ML estimates for possibly hypothetical materials (not simulated directly)

ML-r2SCAN run on Hf2N2S (P6_3/mmc, No. 194), at 300 K finished: mode-heat-capacity-weighted average anharmonic linewidth as a percentage of frequency = 0.81
ML-r2SCAN+U run on Ba3MnTi2O9 (P6_3mc, No. 186), at 300 K finished: mode-heat-capacity-weighted average anharmonic linewidth as a percentage of frequency = 1.97
ML-r2SCAN+rVV10 run on Sn3SeOs3 (R3, No. 146), at 300 K finished: mode-heat-capacity-weighted average anharmonic linewidth as a percentage of frequency = 1.20
ML-r2SCAN run on Sr2BN2Cl (R-3m, No. 166), at 300 K finished: mode-heat-capacity-weighted average anharmonic linewidth as a percentage of frequency = 1.64
ML-r2SCAN run on Ba3EuRhO6 (R-3c, No. 167), at 300 K finished: mode-heat-capacity-weighted average anharmonic linewidth as a percentage of frequency = 1.94
ML-r2SCAN run on Ag3TaF8 (C2/c, No. 15), at 300 K finished: mode-heat-capacity-weighted average anharmonic linewidth as a percentage of frequency = 7.90
ML-r2SCAN+rVV10 run on Tl6Se7 (P21/m), at 300 K finished: mode-heat-capacity-weighted average anharmonic linewidth as a percentage of frequency = 7.83
ML-r2SCAN+U run on LiRhSO4 (Cmcm, No. 63), at 300 K finished: mode-heat-capacity-weighted average anharmonic linewidth as a percentage of frequency = 2.38
ML-r2SCAN run on SrCaSc2F10 (I4/mmm, No. 139), at 300 K finished: mode-heat-capacity-weighted average anharmonic linewidth as a percentage of frequency = 4.43
ML-r2SCAN run on Li2SmHoO4 (I-4, No. 82), at 300 K finished: mode-heat-capacity-weighted average anharmonic linewidth as a percentage of frequency = 4.13
ML-r2SCAN run on MgN (P6_3/mmc, No. 194), at 300 K finished: mode-heat-capacity-weighted average anharmonic linewidth as a percentage of frequency = 1.30
ML-r2SCAN run on MgZnMo2N4 (I-42m, No. 121), at 300 K finished: mode-heat-capacity-weighted average anharmonic linewidth as a percentage of frequency = 0.66
ML-r2SCAN run on Ba16Eu2In12GeI2O37 (I4/m, No. 87), at 300 K finished: mode-heat-capacity-weighted average anharmonic linewidth as a percentage of frequency = 4.92
ML-r2SCAN+rVV10 run on BaSnP2S8 (P-3, No. 147), at 300 K finished: mode-heat-capacity-weighted average anharmonic linewidth as a percentage of frequency = 4.88
ML-r2SCAN run on Tb2Cu2O5 (P42/m), at 300 K finished: mode-heat-capacity-weighted average anharmonic linewidth as a percentage of frequency = 1.97
ML-r2SCAN run on RaBi2O6 (P-31m, No. 162), at 300 K finished: mode-heat-capacity-weighted average anharmonic linewidth as a percentage of frequency = 1.50
ML-r2SCAN run on Sb(PO4)(OH) (P-1), at 300 K finished: mode-heat-capacity-weighted average anharmonic linewidth as a percentage of frequency = 3.46
ML-r2SCAN+rVV10 run on HfSnS3 (Pnma, No. 62), at 300 K finished: mode-heat-capacity-weighted average anharmonic linewidth as a percentage of frequency = 2.58
ML-r2SCAN+rVV10 run on InGaHgSe4 (I-4), at 300 K finished: mode-heat-capacity-weighted average anharmonic linewidth as a percentage of frequency = 2.28
ML-r2SCAN+rVV10 run on AgInGeSe4 (I-4, No. 82), at 300 K finished: mode-heat-capacity-weighted average anharmonic linewidth as a percentage of frequency = 2.08
ML-r2SCAN+rVV10 run on SnYAgTe2S (Cmcm, No. 63), at 300 K finished: mode-heat-capacity-weighted average anharmonic linewidth as a percentage of frequency = 5.96
ML-r2SCAN run on NiTi2O5 (C2/c, No. 15), at 300 K finished: mode-heat-capacity-weighted average anharmonic linewidth as a percentage of frequency = 2.16
ML-r2SCAN run on AgMg2InS4 (I-42m), at 300 K finished: mode-heat-capacity-weighted average anharmonic linewidth as a percentage of frequency = 1.92
ML-r2SCAN+rVV10 run on Ba7GeBi6P2Se23 (P-3), at 300 K finished: mode-heat-capacity-weighted average anharmonic linewidth as a percentage of frequency = 4.55
ML-r2SCAN run on Rb2SrZn2O4 (C2/m, No. 12), at 300 K finished: mode-heat-capacity-weighted average anharmonic linewidth as a percentage of frequency = 4.08
ML-r2SCAN run on BaAlAg3Au2O7 (P2_1/m, No. 11), at 300 K finished: mode-heat-capacity-weighted average anharmonic linewidth as a percentage of frequency = 3.37
ML-r2SCAN+U run on Ba4CoTaO8 (Cmmm, No. 65), at 300 K finished: mode-heat-capacity-weighted average anharmonic linewidth as a percentage of frequency = 2.39
ML-r2SCAN+rVV10 run on BiAgTeSe (P2_1, No. 4), at 300 K finished: mode-heat-capacity-weighted average anharmonic linewidth as a percentage of frequency = 7.90
ML-r2SCAN+U run on B4Cr2S9 (P-3c1, No. 165), at 300 K finished: mode-heat-capacity-weighted average anharmonic linewidth as a percentage of frequency = 0.61
ML-r2SCAN+rVV10 run on MgGaSbTe (R3m), at 300 K finished: mode-heat-capacity-weighted average anharmonic linewidth as a percentage of frequency = 0.69
ML-r2SCAN run on Ga2S3 (P-3m1, No. 164), at 300 K finished: mode-heat-capacity-weighted average anharmonic linewidth as a percentage of frequency = 4.43
ML-r2SCAN run on La4SnPb3N8O2 (I4_122, No. 98), at 300 K finished: mode-heat-capacity-weighted average anharmonic linewidth as a percentage of frequency = 3.24